ML estimates for known or invented materials (not calculations):

BaHf2Ag2As2O12 (space group P21) by ML-DFT (r2SCAN) -> gap slope with pressure 10 meV/GPa
Ni2CoMoO6 (space group Cc) by ML-r²SCAN+U -> gap slope with pressure -16 meV/GPa
LaGa5O12 (space group R-3m) by ML-DFT (r2SCAN) -> gap slope with pressure 14 meV/GPa
Rb3Zr2SiH3O6 (space group Cmcm) by ML-DFT (r2SCAN) -> gap slope with pressure 21 meV/GPa
Ca11Ge4O18S (space group I4/mmm) by ML-DFT (r2SCAN) -> gap slope with pressure 54 meV/GPa
CaBeB4O8 (space group P21) by ML-DFT (r2SCAN) -> gap slope with pressure 47 meV/GPa
Si(SO4)2 (space group C2/c) by ML-r²SCAN+rVV10 -> gap slope with pressure 30 meV/GPa
AgAuTiTe3 (space group C2/m) by ML-r²SCAN+rVV10 -> gap slope with pressure -36 meV/GPa
BaNd2FeSe5 (space group I4/mcm) by ML-DFT (r2SCAN) (remark: 4f levels left out) -> gap slope with pressure -5 meV/GPa
NaBe3NbO6 (space group R-3c) by ML-DFT (r2SCAN) -> gap slope with pressure 11 meV/GPa
CaNd2FeS5 (space group I4/mcm) by ML-DFT (r2SCAN) (remark: 4f levels left out) -> gap slope with pressure 0 meV/GPa
BaMgSi2O6 (space group P21/c) by ML-DFT (r2SCAN) -> gap slope with pressure 60 meV/GPa
ZnCoP2O7 (space group P-1) by ML-r²SCAN+U -> gap slope with pressure -2 meV/GPa
Nd(OH)2Cl (space group P21/m) by ML-DFT (r2SCAN) (remark: 4f levels left out) -> gap slope with pressure 10 meV/GPa
VZnMoO6 (space group P1) by ML-r²SCAN+U -> gap slope with pressure -20 meV/GPa
Ca3B2N4 (space group Pnnm) by ML-DFT (r2SCAN) -> gap slope with pressure 28 meV/GPa